Surrogate-model predictions

Formula; Space group; Case; Method; Result
polar orthorhombic HfO2; -; Se_O bound to a nearest-neighbour O vacancy with charge +2; surrogate r2SCAN; migration energy 1.89 eV
ZnSe; -; +3 state of diffusing La interstitials, zinc-blende; surrogate r2SCAN; activation energy for migration 1.27 eV
diamond; -; Pd_C-V_C pair in the -1 charge state; estimated HSE06; kinetic barrier to long-range diffusion 7.97 eV
Al2O3; -; interstitial Cr atom with charge +2, corundum; surrogate r2SCAN; migration barrier 3.93 eV
litharge-type SnO; -; Fe(i) [+1]; ML-predicted r2SCAN; hopping barrier for long-range diffusion 0.48 eV
AlAs; F-43m; vacancy-mediated N diffusion, zinc-blende, on As's site, paired with a vacancy of As, charge -3; ML-estimated HSE06; migration enthalpy 2.76 eV
HfSiO4; -; interstitial Re atom in charge state +2, zircon-type; ML-predicted HSE06; hopping barrier for long-range diffusion 1.52 eV
ZnTe; -; vacancy-mediated S_Te (V_Te partner), q = -2, zinc-blende; ML-predicted r2SCAN; kinetic barrier to long-range diffusion 2.14 eV